Properties predicted by machine learning for possibly hypothetical materials (not calculations).

InAg<sub>47</sub>Se<sub>12</sub>S<sub>12</sub> in Amm2, orthorhombic, neutral vacancy on the S sublattice (V<sub>S</sub>), sulfur-rich environment / ML-r²SCAN+rVV10 / formation enthalpy 1.57 eV
Ta2BN in Cmcm, neutral N vacancy, N-rich / ML-r2SCAN / formation enthalpy 2.50 eV